1. sodium palladium niobium oxide NaPdNbO4 in Pmna: ML-r²SCAN magnetic moment per atom 0.00 Bohr magnetons per atom